Estimates for ideal, clean interfaces

compound	method	remark	work of separation [J/m^2]
orthorhombic NiGe(001) grown on face-centered cubic Rh(111)	estimated r²SCAN+rVV10	-	3.5
Cu(001)/V-terminated V3Si(111) (A15 type) interface	estimated r²SCAN+rVV10	this method has passed no lab check, and failed one on pairs that react	3.6
Fm-3m Ir2P(110) on Fd-3m PrPt2(110)	estimated r²SCAN+rVV10	-	3.6
body-centered cubic Ta(100) grown on CsCl-type TbMg(110)	estimated r²SCAN+rVV10	-	2.5
rhombohedral RbSmO2(10-14) grown on hexagonal CdSe(11-20)	estimated r²SCAN+rVV10	-	0.6
monoclinic TaSb2(20-1) grown on tetragonal MgF2(100)	estimated r²SCAN+rVV10	this method failed a lab check: work of separation	0.2
I4/mcm Pt3Ge(112) on P4/nmm SnO(001)	estimated r²SCAN+rVV10	this method failed a lab check: work of separation	1.8
cubic TiN(100) grown on hexagonal Ti2AlC(0001)	estimated r²SCAN+rVV10	-	3
monoclinic Sr2B2O5(001) grown on pyrochlore-type La2Zr2O7(110)	estimated r²SCAN+rVV10	-	1.2
Hf(0001)/Ti-terminated Ti2GaC(0001) (211 MAX type) interface	estimated r²SCAN+rVV10	this method has passed no lab check, and failed one on pairs that react	4.2
tetragonal PtS(101) grown on monoclinic LaNbO4(110)	estimated r²SCAN+rVV10	-	0.7
tetragonal Co2B(110) grown on L12-ordered CuAu3(110)	estimated r²SCAN+rVV10	-	3.2